Estimates, from a fitted model

Columns: ML-estimated band gap [eV]; ML-estimated zero-frequency dielectric constant
Bi2Te0.2Se2.8: 0.38, 100
LiNb6S18Br10: 1.46, 8
SbP2N3SeBr10: 2.30, 7.7
K3LaBr6: 5.19, 6.4
Ba0.6Ca0.4Te: 3.25, 11
Ga0.21In0.79P: 1.63, 12
K3Nd3Dy2Fe8O21: 1.95, 22
Pnma BiTe0.5Se0.5I: 0.84, 35